Task: estimate the ML model of a dielectric-dependent hybrid+SOC result for Sr0.5Ca0.5SnO3/PbHfO3 on SrTiO3(001) (remark: this method failed a lab check).
Answer: VBM of Sr0.5Ca0.5SnO3 relative to PbHfO3 -1.55 eV

Task: estimate the ML-r²SCAN+rVV10 result for Te50Sb43In7 glass (remark: a learned potential made the glass).
Answer: Young's modulus E 22.9 GPa

Q: What does ML-DFT-r2SCAN give for orthorhombic SnCu3S4?
A: The electron-phonon resistivity at 300 K is 46.1 uOhm cm.

Task: estimate the ML-DFT-r2SCAN result for SnBiZn (P2_13).
Answer: shear modulus G 18.0 GPa

Q: What does ML-DFT-r2SCAN give for Ni3Al3Li2Sr6Sb14 (C222)?
A: The K0 is 48.4 GPa.

Task: estimate the ML-DFT-PBEsol result for NbZr2LiC2O2 (R-3m).
Answer: shear modulus G 100 GPa

Task: estimate the ML-r²SCAN with HSE06 band edges result for P on Ga's site in InGaP2 (P-4m2) (remark: further charges may be stable).
Answer: (+/0) donor level above the valence band 1.02 eV

Task: estimate the ML-HSE06+SOC result for the In0.625Al0.0625Ga0.3125As/In0.8125Al0.1875As0.75P0.25 heterojunction on AlP0.6875Sb0.3125(001) (remark: this method failed a lab check).
Answer: VBM of In0.625Al0.0625Ga0.3125As relative to In0.8125Al0.1875As0.75P0.25 0.15 eV